Machine-learning estimates, not calculations

formula & space group & system & theory & result \\
\hline
Y2O3 & - & S interstitial, q = -2, bixbyite & ML-r2SCAN & hopping barrier for long-range diffusion 1.72 eV \\
diamond & - & Si_int carrying total charge -2 & surrogate r2SCAN & migration energy 4.58 eV \\
bixbyite In2O3 & - & +1 state of H in interstitial configuration & surrogate HSE06 & kinetic barrier to long-range diffusion 1 eV \\
GaP & - & Se on P moving with a neighbouring V_P in the 0 charge state, zinc-blende & ML-predicted HSE06 & kinetic barrier to long-range diffusion 2.91 eV \\
Ga2O3 & C2/m & I(i) in the +1 charge state, β-phase & ML-HSE06 & migration enthalpy 0.32 eV \\